# Approximate values from a learned model for possibly hypothetical materials (not simulated directly)

ML-DFT-r2SCAN predicts that hexagonal SrBiO(BO₃) (P6₃22) has a mean linear thermal expansion at 300 K of 11.9 ppm/K.
ML-r2SCAN, quasi-harmonic to first order predicts that orthorhombic La₃Al₂Zn₅In₂Au₆ (Amm2) has a mean linear thermal expansion at 300 K by r2SCAN of 14.9 10⁻⁶/K.
ML-DFT-r2SCAN gives cubic LaPd₃B (Pm3̄m) a mean linear thermal expansion at 300 K of 12.5 ppm/K.
ML-r2SCAN, quasi-harmonic to first order gives tetragonal Tl₂Cu₅Au₄ (P4₁22) a mean linear thermal expansion at 300 K by r2SCAN of 20.3 10⁻⁶/K.
ML-DFT-r2SCAN predicts that Y5Ru4Zn (P4/mmm) has a mean linear thermal expansion at 300 K of 9.5 ppm/K.
ML-DFT-r2SCAN predicts that hexagonal Nb₅Ge₃ has a mean linear thermal expansion at 300 K of 7.5 ppm/K.
ML-DFT-r2SCAN predicts that tetragonal CaCoGe (P4/nmm) has a mean linear thermal expansion at 300 K of 14.2 ppm/K.
ML-r2SCAN, quasi-harmonic to first order gives monoclinic CaLaFe₂O₆ (P2₁/m) a mean linear thermal expansion at 300 K by r2SCAN of 10.9 10⁻⁶/K.